Sn2Ge4Te3Se2S in P21/m; ML-DFT (r2SCAN); K_0: 22.5 GPa
cubic RuGe2 in Fm-3m, no. 225; ML-DFT-PBEsol; K_0: 148 GPa
orthorhombic In3Se2S in Pnnm, no. 58; ML-r2SCAN+rVV10; K_0: 32.7 GPa
Na3CoCr3S8 in R-3m; ML-DFT (r2SCAN); K_0: 60 GPa
monoclinic SnSr2Ge3SO12 in C2/c, no. 15; ML-r2SCAN+rVV10; K_0: 83 GPa
hexagonal ZnPd2Pt3Y3 in P-62m, no. 189; ML-DFT (r2SCAN); K_0: 127 GPa
orthorhombic Ce3N4 in Cmcm, no. 63; ML-DFT (r2SCAN); K_0: 159 GPa
trigonal NiBaTeO6 in P312, no. 149; ML-DFT (r2SCAN); K_0: 109 GPa